Machine-learning estimates, not calculations

P-6m2 MoC(10-10) grown on Cmcm ZrGe2(010) by ML-r2SCAN+rVV10 -> work of separation 3.75 J/m²
Fm-3m TaC(100) grown on I4/m Ta4N5(001) by ML-r2SCAN+rVV10 -> work of separation 3.63 J/m²
R-3c InF3(01-12) grown on Fd-3m Ge(110) by ML-r2SCAN+rVV10 -> work of separation 1.16 J/m²
Fddd TiSi2(111) grown on P-6m2 WN(0001) by ML-r2SCAN+rVV10 -> work of separation 4.44 J/m²
P6_3/mcm Y5Ge3(10-10) grown on C2/m CuAl(11-2) by ML-r2SCAN+rVV10 -> work of separation 2.84 J/m²
Ce(001) in contact with KCl(110) by ML-r2SCAN+rVV10 (remark: this method failed a lab check: a work of adhesion's change between two substrates) -> work of separation 0.53 J/m²
P4_2/mnm Ti2N(210) grown on P-3m1 BaMg2Bi2(10-11) by ML-r2SCAN+rVV10 (remark: this method failed a lab check: work of separation) -> work of separation 1.5 J/m²
P4/mcc TaTe4(100) grown on F-43m InSb(100) by ML-r2SCAN+rVV10 (remark: this method failed a lab check: work of separation) -> work of separation 0.89 J/m²
P2_12_12 Pd7Se4(010) grown on P-3m1 CaCd2As2(10-11) by ML-r2SCAN+rVV10 (remark: this method failed a lab check: work of separation) -> work of separation 1.32 J/m²
RuAl(110) in contact with Ti-terminated Ti2GaC(0001) by ML-r2SCAN+rVV10 (remark: this method has passed no lab check, and failed one on pairs that react) -> work of separation 5 J/m²
Cmcm ScSi(111) grown on Fm-3m SrS(100) by ML-r2SCAN+rVV10 (remark: this method failed a lab check: work of separation) -> work of separation 0.8 J/m²
I-4 Ni3P(101) grown on Fm-3m Mg2Sn(110) by ML-r2SCAN+rVV10 (remark: this method failed a lab check: work of separation) -> work of separation 2.15 J/m²
I4/mcm V5Si3(100) grown on P2_1/m TaSe3(10-1) by ML-r2SCAN+rVV10 -> work of separation 2.41 J/m²
P6_3/mmc Mo2GaC(0001) grown on Pm-3m NbO(100) by ML-r2SCAN+rVV10 -> work of separation 4.73 J/m²
Pm-3m RbAu(100) on P-3m1 La2O2Se(01-11) by ML-r2SCAN+rVV10 -> work of separation 0.56 J/m²
P2_1/m NbSe3(001) grown on Pnma Co2Si(001) by ML-r2SCAN+rVV10 -> work of separation 1.9 J/m²